Output of a DFT surrogate for possibly hypothetical materials (not calculations).

When TiRh3In2 (Cmmm) is calculated with ML-r2SCAN, the plasma frequency is 3.26 eV.
When TmAu3Ru7 (R-3c) is calculated with ML-r2SCAN, the electrical resistivity at 300 K is 60 uOhm cm.
We ran ML-r2SCAN+rVV10 with HSE06 band edges on cubic GaP(110)/cubic BaSnO3(110), fit 3 and found that its Ev(GaP) - Ev(BaSnO3) is 2.71 eV.
When SrCuTaS4 (P2_1/m) is calculated with ML-r2SCAN+rVV10, the K0 is 31.0 GPa.
When tetragonal PbTiO3(100)/orthorhombic InOF(101) is calculated with ML-r2SCAN+rVV10 with HSE06 band edges, the Ev(PbTiO3) - Ev(InOF) is 1.64 eV.
When Cr3Si on c-BN(001) is calculated with ML-r2SCAN with HSE06 band edges (remark: this method failed a lab check), the electron injection barrier is 3.26 eV.
We ran ML-HSE06 + SOC on ZnS1−xSex (x = 0.6875)/In0.125Ga0.875As0.6875Sb0.3125, coherently strained to (001)-oriented GaAs (remark: this method failed a lab check) and found that its Ec(In0.125Ga0.875As0.6875Sb0.3125) - Ec(ZnS0.3125Se0.6875) is -0.16 eV.
When Zr2RuGe2 (C2/m) is calculated with ML-r2SCAN, the K0 is 157 GPa.
When amorphous In72Ga15Mg6Zn7 oxide is calculated with ML-r2SCAN (remark: a learned potential made the glass), the static dielectric constant is 15.1.
When CoGa3 on AlGaN2(0001) is calculated with ML-r2SCAN, the interface energy E_int is 1.35 J/m².
When TiN(001) deposited on delafossite-type PtCoO2(01−12) is calculated with ML-r2SCAN+rVV10 (remark: this method failed a lab check), the interface separation energy is 2.16 J/m².
We ran ML-HSE06 on Cs3Rb7H10 (R-3m) and found that its predicted energy gap is 3.38 eV.
When the (1 0 -1) face of CuPdTe3 (P2_1/m) is calculated with an ML model of the study of adsorption in HSE06+D4 (starting from r2SCAN's structures), the O adsorption energy (HSE06+D4) is 1.96 eV.
When the (0 0 1) face of Ga4VN4 (I4/m) is calculated with an ML model of the study of adsorption in HSE06 (starting from r2SCAN's structures), the adsorption energy E_ads of CO calculated with the HSE06 hybrid functional is -0.78 eV.
We ran ML-r2SCAN+rVV10 with HSE06 band edges on SiO2(001) (P4_32_12)/tetragonal CuInSe2(101) and found that its Ev(SiO2) - Ev(CuInSe2) is -3.59 eV.
When Ni(001) on ZrN(001) (rock salt structure) is calculated with ML-r2SCAN+rVV10 (remark: this method failed a lab check), the interface separation energy is 3.31 J/m².
We ran ML-r2SCAN+rVV10 on the Ti(11-20)–monolayer MoSe2 interface and found that its Wad (unrelaxed) is 3.27 J/m².
We ran ML-r2SCAN+rVV10 with HSE06 band edges on orthorhombic YScO3(001)/tetragonal SrZnF4(001) and found that its Ev(YScO3) - Ev(SrZnF4) is 3.04 eV.
We ran ML-r2SCAN on Cu4CoS4 (I-42m) and found that its plasma frequency is 1.84 eV.
We ran ML-r2SCAN with HSE06 band edges on Ta3B4 on ZnO(10-10) (remark: this method failed a lab check) and found that its electron injection barrier is -0.04 eV.
We ran ML-r2SCAN on the point defect V_N[0] in Hf8Re3N4 (C2/m) (nitrogen-rich environment) and found that its formation energy E_f is 3.82 eV.
We ran ML-r2SCAN on the ScGa3/AlGaN2(0001) interface and found that its interface energy E_int is 0.52 J/m².
We ran ML-r2SCAN+rVV10 on 82.8GeO2·5.4Ta2O5·9.7ZrO2·2.2Bi2O3 glass (remark: a learned potential made the glass) and found that its density is 4.40 g/cm3.
We ran ML-r2SCAN on the (10-14) face of ScTi2Ge6S6N3 (R-3m) and found that its surface energy γ is 0.36 J/m².
When N6O7(SO4)2 (Ccc2) is calculated with ML-r2SCAN, the formation energy per atom is -0.47 eV/atom.
We ran ML-HSE06, on the structure from r2SCAN on TaBO4 (I41/amd) and found that its ion-clamped dielectric constant from the HSE06 hybrid functional is 4.46.
When CsSr2NpIrO8 (P1) is calculated with ML-r2SCAN, the hole effective mass mh* is 7.5 m₀.
We ran ML-r2SCAN on Ca5Zn2 (C2/c) and found that its plasma frequency is 2.51 eV.
We ran ML-r2SCAN on amorphous As67La29Ta4 oxide (remark: a learned potential made the glass) and found that its predicted energy gap including band tails is 3.62 eV.
We ran ML-HSE06 on Na on Ca's site in Ca2NF (Fd-3m) (remark: further charges may be stable) and found that its (0/−) acceptor level above the valence band is 0.66 eV.
When the (1 0 0) face of Zr5NbZn4 (P4/mmm) is calculated with ML-r2SCAN, the work function Φ is 3.84 eV.
When cubic InSb(110)/orthorhombic InBr(010) is calculated with ML-r2SCAN+rVV10 with HSE06 band edges, the Ev(InSb) - Ev(InBr) is 0.35 eV.